Learned estimates of DFT results (not simulated directly):

[ML-r2SCAN+rVV10 with HSE06 band edges] cubic TiCoSb (110)/hexagonal WSe2 (0001) heterojunction: valence offset (film less substrate) = 0.28 eV
[an ML model of a dielectric-dependent hybrid+SOC] interface of Ba0.5Sr0.5HfO3 with La0.5Bi0.5LuO3, strained to PbSn0.5Ti0.5O3 (001) (remark: this method failed a lab check): electron barrier from the first layer into the second = -0.66 eV
[ML-RPBE] Tb5GeSi2(0 0 1) surface (space group I4/mcm): adsorption energy of N by RPBE = -2.25 eV
[ML-r2SCAN, quasi-harmonic to first order] NaLuGe (space group P6_3/mmc): mean linear thermal expansion at 300 K by r2SCAN = 18.1 10⁻⁶/K
[ML-DFT (r2SCAN)] V4FeGe3 (space group I4/mcm): plasma frequency = 1.72 eV
[ML-r2SCAN+rVV10] BiUSe2 (space group Pnma), at 300 K: isotopically pure lattice thermal conductivity = 1.40 W/(m K)
[ML-hybrid DFT (HSE06)] LiSr3IrO6(0 1 0) surface (space group C2/c), from the bulk band edges: ionization potential = 3.29 eV
[ML-RPBE] Mo2AsS2(1 1 0) surface (space group P2_1/m): adsorption energy of CO by RPBE = -0.85 eV
[ML-DFT (r2SCAN)] Sr4CaSi2(1 0 1) surface (space group C2/m): work function = 2.57 eV
[ML-DFT (r2SCAN)] Sr3LuRhO6 (space group R-3c), at 300 K: isotopically pure lattice thermal conductivity = 5.8 W/(m K)
[ML-DFT (r2SCAN)] Ca3Mg2WSi2O12 (space group I4_1/acd): mean lattice thermal conductivity with one isotope of each element at 300 K by the Boltzmann equation in r2SCAN = 3.8 W/(m K)
[ML-DFT (r2SCAN)] HfNbO4 (space group C2/m): mean electron mass = 1.73 electron masses
[ML-r2SCAN+rVV10] Ta0.91Mg0.09Ox glass (remark: a learned potential made the glass): density = 7.36 g/cm³
[ML-DFT (r2SCAN)] LiMgCuSe2I2 (space group P-1): electronic permittivity by r2SCAN = 6.97
[ML-r2SCAN+rVV10] amorphous Hf44B40Co16 oxide (remark: a learned potential made the glass): formation energy = -3.04 eV/atom
[ML-DFT (r2SCAN)] arsenic telluride(0 1 1) surface (space group P2_1/c): adsorption energy of CO by r2SCAN = -0.21 eV